# Output of a DFT surrogate for real and hypothetical materials (not calculations)

Ra2WO6Te (110) (P213) by ML-r2SCAN -> ionization energy 5.11 eV
MoO3 (C2), (100) surface by ML-r2SCAN -> ionization energy 8.39 eV
InAsS4 (I-4), (102) surface by ML-r2SCAN+rVV10 -> ionization energy 6.23 eV
copper gallium oxide (CuGaO2) (P63/mmc), (20-21)-oriented surface by ML-r2SCAN -> ionization energy 5.03 eV
ZnYCaSbTe2 (0001) (R-3m) by ML-r2SCAN -> ionization energy 5.86 eV
CaY2O4 (C2/m), (100) surface by ML-r2SCAN+U -> ionization energy 5.44 eV
Cu2MnO2 (111) (C2/c) by ML-r2SCAN -> ionization energy 4.60 eV
AlBa3O4F (22-1) (C2) by ML-r2SCAN -> ionization energy 3.81 eV
ZnRaBa3P2O10 (110) (Cmm2) by ML-r2SCAN+rVV10 -> ionization energy 4.57 eV
ScLaTeO6 (10-10) (P-31c) by ML-r2SCAN -> ionization energy 6.33 eV
Be2B2PN5 (C2), (20-1) surface by ML-r2SCAN -> ionization energy 5.85 eV
Ta4Sr3ZnO14 (11-20) (R-3m) by ML-r2SCAN -> ionization energy 5.31 eV
ordered MgS0.25Se0.75 (010) (Pmn21) by ML-r2SCAN -> ionization energy 6.51 eV
Ni2Al5Na4P3O19 (001) (C2) by ML-r2SCAN -> ionization energy 4.99 eV
CrAlSnSe4 (I-4), (100) surface by ML-r2SCAN+rVV10 -> ionization energy 5.40 eV
AcRb2F5 (010) (Cmcm) by ML-r2SCAN -> ionization energy 6.83 eV
V3Gd2Cs3O12 (100) (C2/c) by ML-r2SCAN -> ionization energy 4.79 eV
Mg2Re2Te5 (R-3), (10-11) surface by ML-r2SCAN -> ionization energy 4.77 eV
sodium bismuth titanate (NaBiTi2O6) (Amm2), (001)-oriented surface by ML-r2SCAN+U+rVV10 -> ionization energy 5.53 eV
Zn3NiY4O12 (1-12) (P-1) by ML-r2SCAN -> ionization energy 6.04 eV
CoZn3S4 (010) (Pmc21) by ML-r2SCAN -> ionization energy 5.93 eV
VMgO3F (100) (P21/c) by ML-r2SCAN+rVV10 -> ionization energy 8.61 eV
SnYSr2N3 (0001) (P63mc) by ML-r2SCAN -> ionization energy 3.88 eV
Na4Sr(CN2)3 (Im-3m), (100) surface by ML-r2SCAN+rVV10 -> ionization energy 3.33 eV